Machine-learning estimates, not calculations

| Crystal | Symmetry | Case | Method | Remark | Result |
|---|---|---|---|---|---|
| TiN | Fm-3m | Sn migration by the vacancy mechanism, rock-salt, on N's site, paired with a vacancy of N | ML-r2SCAN | - | hopping barrier for long-range diffusion 4.07 eV |
| zircon, ZrSiO4 | - | Ta substituting for Si immediately neighbouring a single Zr vacancy | estimated HSE06 | - | binding energy with pair and constituents neutral 5.12 eV |
| wurtzite GaN | - | 1NN complex of the Ga interstitial with one W atom in place of a host Ga atom | ML-estimated HSE06 | - | binding energy when E_F lies at mid-gap 0 eV |
| α-quartz SiO2 | - | nearest-neighbor pair of substitutional Sn on the Si sublattice and a Cu atom occupying a Si site | ML-HSE06 | shallow levels aren't counted | ε(-2/-3) referenced to the valence band edge 4.94 eV |
| monoclinic HfO2 | P21/c | Ni atom at an interstitial site beside Lu on the Hf site | ML-estimated HSE06 | - | binding energy (positive if they attract) (Fermi level at mid-gap) 0.43 eV |
| ZnTe | F-43m | Li on the Zn site beside B at a Zn site | ML-estimated HSE06 | - | binding energy (positive if they attract) (Fermi level at mid-gap) 0.45 eV |
| Cu2O | - | Fe interstitial [+2], cuprite | ML-predicted HSE06 | - | energy barrier for diffusion (excluding formation) 0.56 eV |
| beta-Si3N4 | - | nearest-neighbor pair of a Sn_Si substitution and C substituting for Si | ML-estimated HSE06 | - | binding energy (positive if they attract) (C_Si(0) + Sn_Si(0) → C_Si–Sn_Si(0)) 0.45 eV |
| zinc-blende ZnSe | - | P_Zn–V_Zn pair [-1] | surrogate r2SCAN | - | energy barrier for diffusion (excluding formation) 1.9 eV |
| hafnon (HfSiO4) | - | Mg at a site normally held by Si as a nearest neighbour of substitutional W on the Si site | ML-HSE06 | shallow levels aren't counted | -3/-4 charge-state transition energy above the VBM 7.04 eV |
| TaC | Fm-3m | Na migration by the vacancy mechanism, rock-salt, on Ta's site, paired with a vacancy of Ta | estimated r2SCAN | - | migration barrier 4.79 eV |
| rutile GeO2 | - | nearest-neighbour configuration of Lu substituting for Ge and the As_Ge substitutional defect | surrogate HSE06 | - | charge-neutral pair binding energy 3.81 eV |
| Si-I | - | interstitial C next to interstitial Cu | ML-predicted HSE06 | - | neutral-state association energy 1.4 eV |
| hexagonal La2O3 | - | nearest-neighbor pair of Ni replacing a La atom and Lu on the La site | surrogate HSE06 | - | energy gain upon Lu_La(0) + Ni_La(-2) → Lu_La–Ni_La(-2) 0.12 eV |
| Ge | - | interstitial P [+1], diamond-cubic | ML-estimated r2SCAN | - | migration enthalpy 0.44 eV |
| InGaZnO4 | P2/m | nearest-neighbor pair of Re at a Ga site and Ge substituting for In, an ordered alloy | estimated HSE06 | shallow levels aren't counted | energy of the +5/+4 transition above the valence band top 1.07 eV |
| 4H-SiC | P63mc | nearest-neighbor pair of scandium substituting for silicon and antimony in place of one carbon atom | ML-predicted HSE06 | shallow levels aren't counted | transition level below conduction band (+1/0) 2.35 eV |
| zinc-blende InP | - | +2 state of C_P with a neighbouring V_P | estimated r2SCAN | - | kinetic barrier to long-range diffusion 2.23 eV |
| rock-salt MgO | - | nearest-neighbour pair of one Mg atom in an interstitial position and C at a site normally held by Mg | ML-estimated HSE06 | - | complex binding energy with E_F at the valence band's top -0.34 eV |
| zinc-blende GaAs | - | F at an interstitial site next to substitutional Cu on the Ga site | ML-predicted HSE06 | - | reaction energy gain for Cu_Ga(-2) + F_i(-1) → Cu_Ga–F_i(-3) -0.59 eV |
| rutile SnO2 | - | Mg_Sn-F_i complex | ML-estimated HSE06 | - | complex binding energy with E_F at the conduction band's bottom -0.53 eV |
| romarchite (SnO) | - | nearest-neighbor pair of Na in place of one Sn atom and Al at a Sn site | surrogate HSE06 | - | charge-conserving binding energy for Al_Sn(-1) + Na_Sn(-1) → Al_Sn–Na_Sn(-2) -0.12 eV |
| SiGe, ordered as zinc blende (the real alloy is random) | - | O occupying one Ge site and Cr at an interstitial site side by side | ML-estimated HSE06 | shallow levels aren't counted | transition level above valence band (0/-1) 1.02 eV |
| cubic BAs | - | nearest-neighbour configuration of the Se_As substitutional defect and a vacancy on the B sublattice | ML-HSE06 | - | binding energy (positive if they attract) (Se_As(+1) + v_B(0) → Se_As–v_B(+1)) 0.96 eV |
| rhombohedral LaAlO3 | - | Na substituting for Al paired with Co at an interstitial site at nearest-neighbour distance | ML-HSE06 | - | energy gain upon Na_Al(-2) + Co_i(+2) → Na_Al–Co_i(0) 1.18 eV |
| baddeleyite (ZrO2) | - | first-neighbour pair formed by the N-on-O substitution and the Cl interstitial | ML-HSE06 | shallow levels aren't counted | ε(+2/0) referenced to the valence band edge 1.9 eV |
| cubic diamond (C) | - | complex of N replacing a C atom and an O_C substitution | estimated HSE06 | - | fixed-charge binding energy for N_C(+1) + O_C(0) → N_C–O_C(+1) 2.51 eV |
| bulk 2H-WSe2 | - | first-neighbour pair formed by interstitial H and the Mn_i defect | ML-HSE06 | - | binding energy of the pair in charge state +1 0.71 eV |
| wurtzite aluminium nitride | P63mc | complex formed by an interstitial vanadium atom and an interstitial H atom | ML-predicted HSE06 | - | pair binding energy (energy cost of separating the pair) for H(i)⁻ + vanadium(i)⁰ -> (H(i)-vanadium(i))⁻ 0.62 eV |
| wurtzite ZnO | P63mc | vacancy of O next to interstitial F | surrogate HSE06 | - | binding energy (positive if they attract) (v_O(0) + F_i(-1) → v_O–F_i(-1)) 0.65 eV |
| theta-Al2O3 | - | K on Al's site next to interstitial Li | surrogate HSE06 | - | binding energy for E_F pinned at the valence band's top -0.15 eV |
| bulk 2H-WS2 | - | As on S's site next to a vacancy of S | ML-HSE06 | shallow levels aren't counted | energy of the +1/0 transition above the valence band top 0.03 eV |